rhombohedral EuIr5Tc (space group R-3m) by ML-DFT (r2SCAN) -> interband ε2 (1.5 eV) 45